{"formula": "In0.1875Al0.8125As/GaAs0.8125Sb0.1875 heterojunction on GaAs(001)", "xc": "ML-HSE06+SOC", "remark": "this method failed a lab check", "hole barrier from the first layer into the second [eV]": -0.7}
{"formula": "CdTe/Cd0.75Mg0.25Te heterojunction on MgSe0.1875Te0.8125(110)", "xc": "ML-HSE06+SOC", "remark": "this method failed a lab check", "hole barrier from the first layer into the second [eV]": 0.2}
{"formula": "In0.6875Al0.3125As0.6875Sb0.3125/InAs0.6875P0.3125 on GaSb(110)", "xc": "ML-HSE06+SOC", "remark": "this method failed a lab check", "hole barrier from the first layer into the second [eV]": 0.2}
{"formula": "Al0.4375Ga0.5625Sb/InAs0.75Sb0.25 on GaSb(001)", "xc": "ML-HSE06+SOC", "remark": "this method failed a lab check", "hole barrier from the first layer into the second [eV]": 0.1}
{"formula": "GaP0.375As0.625/MgS heterojunction on In0.1875Ga0.8125As(001)", "xc": "ML-HSE06+SOC", "remark": "this method failed a lab check", "hole barrier from the first layer into the second [eV]": 2.4}
{"formula": "GaAs/In0.3125Ga0.6875As0.3125P0.6875 heterojunction on InP(001)", "xc": "ML-HSE06+SOC", "remark": "this method failed a lab check", "hole barrier from the first layer into the second [eV]": 0.2}
{"formula": "In0.625Al0.375As0.875Sb0.125/AlAs0.5Sb0.5 heterojunction on InAs(001)", "xc": "ML-HSE06+SOC", "remark": "this method failed a lab check", "hole barrier from the first layer into the second [eV]": 0.0}
{"formula": "GaSb/Hg0.0625Zn0.375Mg0.5625Se0.8125Te0.1875 heterojunction on ZnTe(001)", "xc": "ML-HSE06+SOC", "remark": "this method failed a lab check", "hole barrier from the first layer into the second [eV]": 1.6}
{"formula": "AlAs0.25P0.6875Sb0.0625/AlAs0.0625P0.9375 heterojunction on GaP0.9375Sb0.0625(001)", "xc": "ML-HSE06+SOC", "remark": "this method failed a lab check", "hole barrier from the first layer into the second [eV]": 0.5}
{"formula": "GaAs0.25Sb0.75/AlAs0.25Sb0.75 on In0.035Al0.965As(001)", "xc": "ML-HSE06+SOC", "remark": "this method failed a lab check", "hole barrier from the first layer into the second [eV]": 0.5}
{"formula": "In0.1875Al0.8125Sb/AlAs0.1875Sb0.8125 heterojunction on InAs0.375Sb0.625(110)", "xc": "ML-HSE06+SOC", "remark": "this method failed a lab check", "hole barrier from the first layer into the second [eV]": 0.0}
{"formula": "In0.375Al0.625P/Si0.125Ge0.875 heterojunction on Si0.5Ge0.5(001)", "xc": "ML-HSE06+SOC", "remark": "this method failed a lab check", "hole barrier from the first layer into the second [eV]": -1.3}
{"formula": "In0.9375Al0.0625As/Al0.6875Ga0.3125Sb heterojunction on In0.5Al0.5P(110)", "xc": "ML-HSE06+SOC", "remark": "this method failed a lab check", "hole barrier from the first layer into the second [eV]": -0.5}
{"formula": "In0.1875Al0.6875Ga0.125N/Mg0.25Zn0.75O on ZnO(10−10)", "xc": "ML-HSE06+SOC", "remark": "this method failed a lab check", "hole barrier from the first layer into the second [eV]": -0.1}
{"formula": "Zn0.8125Mg0.1875Se0.5625Te0.4375/In0.8125Al0.1875As0.625P0.375 on InAs0.1875P0.8125(001)", "xc": "ML-HSE06+SOC", "remark": "this method failed a lab check", "hole barrier from the first layer into the second [eV]": -0.3}
{"formula": "Hg0.5625Mg0.4375Te/AlSb heterojunction on CdTe(110)", "xc": "ML-HSE06+SOC", "remark": "this method failed a lab check", "hole barrier from the first layer into the second [eV]": -0.5}
{"formula": "In0.1875Al0.125Ga0.6875As0.375P0.625/AlAs heterojunction on In0.8125Ga0.1875As0.3125P0.6875(110)", "xc": "ML-HSE06+SOC", "remark": "this method failed a lab check", "hole barrier from the first layer into the second [eV]": 0.3}
{"formula": "ZnS0.3125Se0.5625Te0.125/GaSb on InP(001)", "xc": "ML-HSE06+SOC", "remark": "this method failed a lab check", "hole barrier from the first layer into the second [eV]": -1.5}
{"formula": "Si0.625Ge0.3125Sn0.0625/Si0.375Ge0.625 heterojunction on InP(001)", "xc": "ML-HSE06+SOC", "remark": "this method failed a lab check", "hole barrier from the first layer into the second [eV]": -0.1}
{"formula": "In0.4375Al0.5625As0.8125P0.1875/Al0.5625Ga0.4375As0.125Sb0.875 on ZnSe(001)", "xc": "ML-HSE06+SOC", "remark": "this method failed a lab check", "hole barrier from the first layer into the second [eV]": -1.1}
{"formula": "In0.0625Ga0.9375As0.6875Sb0.3125/In0.5625Al0.4375P heterojunction on In0.625Al0.375As(001)", "xc": "ML-HSE06+SOC", "remark": "this method failed a lab check", "hole barrier from the first layer into the second [eV]": 0.8}
{"formula": "In0.3125Al0.6875Sb/InP0.5Sb0.5 heterojunction on AlSb(001)", "xc": "ML-HSE06+SOC", "remark": "this method failed a lab check", "hole barrier from the first layer into the second [eV]": 0.1}
{"formula": "CdSe0.25Te0.75/Hg0.5625Mg0.4375Te heterojunction on Zn0.4375Cd0.5625Te(110)", "xc": "ML-HSE06+SOC", "remark": "this method failed a lab check", "hole barrier from the first layer into the second [eV]": -0.2}
{"formula": "In0.4375Ga0.5625As0.9375Sb0.0625/AlAs0.625Sb0.375 heterojunction on GaAs(001)", "xc": "ML-HSE06+SOC", "remark": "this method failed a lab check", "hole barrier from the first layer into the second [eV]": 0.1}
{"formula": "In0.375Ga0.625As0.8125Sb0.1875/In0.5Ga0.5As0.9375P0.0625 heterojunction on InP(001)", "xc": "ML-HSE06+SOC", "remark": "this method failed a lab check", "hole barrier from the first layer into the second [eV]": 0.2}
{"formula": "GaSb/In0.5Al0.5Sb heterojunction on In0.875Al0.125As(001)", "xc": "ML-HSE06+SOC", "remark": "this method failed a lab check", "hole barrier from the first layer into the second [eV]": 0.1}
{"formula": "In0.625Al0.1875Ga0.1875As/GaP0.5625Sb0.4375 heterojunction on In0.5Al0.5As(001)", "xc": "ML-HSE06+SOC", "remark": "this method failed a lab check", "hole barrier from the first layer into the second [eV]": -0.3}
{"formula": "InAs0.1875P0.8125/In0.25Al0.6875Ga0.0625As0.9375P0.0625 heterojunction on InP(001)", "xc": "ML-HSE06+SOC", "remark": "this method failed a lab check", "hole barrier from the first layer into the second [eV]": 0.0}
{"formula": "Al0.1875Ga0.8125P/Hg0.0625Mg0.9375S0.9375Te0.0625 heterojunction on GaP(001)", "xc": "ML-HSE06+SOC", "remark": "this method failed a lab check", "hole barrier from the first layer into the second [eV]": 1.0}
{"formula": "Al0.125Ga0.875As0.5625Sb0.4375/In0.625Al0.375As on InP(001)", "xc": "ML-HSE06+SOC", "remark": "this method failed a lab check", "hole barrier from the first layer into the second [eV]": 0.5}
{"formula": "In0.9375Al0.0625As0.375P0.625/Cd0.1875Mg0.8125S0.4375Se0.5625 heterojunction on GaSb(001)", "xc": "ML-HSE06+SOC", "remark": "this method failed a lab check", "hole barrier from the first layer into the second [eV]": 1.4}
{"formula": "GaSb/In0.25Al0.75As0.875Sb0.125 heterojunction on GaSb(001)", "xc": "ML-HSE06+SOC", "remark": "this method failed a lab check", "hole barrier from the first layer into the second [eV]": 0.6}